- Ti4As2O11 (C2/c), at 300 K: ML-r²SCAN monoisotopic lattice thermal conductivity 3.4 W/(m·K)
- In0.1875Al0.8125N/In0.125Al0.375Ga0.5N on AlN(0001): ML-HSE06 + spin-orbit coupling (remark: this method failed a lab check) Ev(In0.1875Al0.8125N) - Ev(In0.125Al0.375Ga0.5N) -0.25 eV
- β-In0.5Ga1.5O3/β-Al1.25Ga0.75O3 heterostructure, (−201) orientation, at the in-plane lattice constant of β-Al1.25In0.5Ga0.25O3: an ML model of a dielectric-dependent hybrid + spin-orbit coupling (remark: this method failed a lab check) Ev(β-In0.5Ga1.5O3) - Ev(β-Al1.25Ga0.75O3) 0.53 eV
- PdCr3Cu2S8 (Pmna), neutral Va_S, S-rich: ML-r²SCAN formation energy 1.78 eV